Li2Na2Sb3S3 [Cmmm] by ML-GW (G0W0@r2SCAN) -> predicted band gap 0.42 eV
Cr [Pm-3n], dilute Rh solute by ML-r2SCAN -> heat of solution from its element 0.12 eV
Sc12Tm6GeS20 [Pm] by ML-r2SCAN -> energy of formation -2.15 eV per atom
NaCl-type KI(100)/cubic LaAlO3(100) heterointerface by ML-r2SCAN+rVV10 with HSE06 band edges -> valence offset (film less substrate) 0.83 eV
Pt5Pd2Sn2 [P4/mmm] by ML-r2SCAN -> predicted band gap 0.00 eV
Al4MgCaSi5S18 [Pm] by ML-r2SCAN -> energy of formation -1.09 eV per atom
amorphous Zr0.66Ga0.19Nb0.15O1.98 by ML-r2SCAN+rVV10 (remark: a learned potential made the glass) -> density 5.35 g/cm³
Cd4O3S [Pmn21] by ML-r2SCAN and r2SCAN+rVV10 -> electronic permittivity 5.98
Ca2B2Ge [Immm], (001) surface by ML-r2SCAN -> work function 2.18 eV
BiRb4Mg [F-43m] by ML-r2SCAN -> plasma frequency 1.83 eV
germanium(IV) sulfide (GeS2) [P42/nmc], gallium-on-germanium substitution (Ga_Ge) by ML-r2SCAN+rVV10 with HSE06 band edges (remark: further charges may be stable) -> transition level above valence band (0/-1) 0.66 eV
CeLi2Rb2Se4 [Pna21] by ML-r2SCAN+rVV10 -> mean electron mass 36 electron masses
Nb(110) on NaF(110) (rock salt type) by ML-r2SCAN+rVV10 (remark: this method failed a lab check) -> work of separation 0.83 J/m²
Pt2Hf2BaK3O12 [P-4m2], (100) slab by ML-r2SCAN+rVV10 -> surface energy 1.28 J/m²
MnNiF4 [Cmmm] by ML-r2SCAN+U and HSE06 -> static permittivity 6.10
amorphous zirconium hafnium oxynitride (Zr0.92Hf0.08O0.938N0.708) by ML-r2SCAN with HSE06's shift (remark: a learned potential made the glass; this method failed a lab check) -> predicted Tauc gap 3.09 eV
Ti4LiCsO9 [Immm] by ML-r2SCAN -> static permittivity 21.8
Mo2Zn6Lu2O6S7 [P3m1], (11-20) slab by ML-r2SCAN -> ionization potential 4.77 eV
SnAs2O6 [C2/m] by ML-r2SCAN+U and HSE06 -> static permittivity 21.3
Rh4CaAs3 [P4/mmm], (112) slab by ML-r2SCAN -> surface energy 1.02 J/m²
ScRh2U [P63/mmc], (10-10) surface by ML-r2SCAN+rVV10 -> surface energy 1.76 J/m²
Zn2ScCa2 [P4/mbm] by ML-r2SCAN -> shear modulus 20.4 GPa
AgOs/HfSiO4 gate stack by ML-r2SCAN (remark: a learned potential made the glass; this method failed a lab check) -> effective work function 4.17 eV
AgNi [P4/mmm], (102) slab by ML-r2SCAN -> surface energy 1.28 J/m²